These calculated values have been blurred a little, so none is exact

Calculations on the Cd_Ga substitutional defect directly beside the O-on-P substitution in zinc-blende GaP with approximate HSE06 yield a binding energy of the pair in charge state 0 of 1.49 eV. With approximate HSE06, we obtain for Ni interstitial in charge state 0 in ZrSiO4 (I41/amd) (zircon-type) a migration barrier (along [0 0 1]) of 0.3 eV.